Compound & Symmetry & Theory & Estimated band gap [eV] \\
\hline
hexagonal Ca$_3$N & P6$_3$/mcm & ML-r2SCAN+rVV10 & 0.0 \\
orthorhombic Zr$_{21}$Ti$_4$In$_{18}$Pd & Pmmm & ML-r2SCAN & 0.0 \\
cubic AgPb$_3$Se$_3$Br & Pm-3m & ML-r2SCAN+rVV10 & 0.1 \\
rhombohedral Ta$_2$Fe$_3$Be & R-3m & ML-r2SCAN & 0.0 \\